Estimated by a model fitted to DFT

Within ML-HSE06, Al_Ti-P_O in rutile titanium dioxide (#136) is found to have a pair binding energy (Al_Ti^-1 + P_O^+7 -> (Al_Ti-P_O)^+6, positive means attraction) of 1.18 eV.
Within ML-predicted r2SCAN, S_i migration in rutile germanium dioxide (q = 0) is found to have a migration barrier of 0.86 eV.
Interstitial C next to interstitial Si in diamond cubic Si (Fd-3m) was studied in ML-predicted HSE06, where its pair binding energy (C_i^0 + Si_i^+1 -> (C_i-Si_i)^+1, positive means attraction) equals 3.22 eV.
Si on Hf's site next to Ta on Hf's site in HfSiO4 (I41/amd) was studied in ML-estimated HSE06 (remark: shallow levels aren't counted), where its transition level ε(+2/+1) measured from the VBM equals 0.32 eV.